{"compound": "molybdenum in titanium at 650 K", "method": "ML-r2SCAN meta-GGA", "ΔG_seg (bulk → GB) [eV]": -0.41}
{"compound": "La in Ni at 600 K", "method": "ML-r2SCAN meta-GGA", "ΔG_seg (bulk → GB) [eV]": -2.20}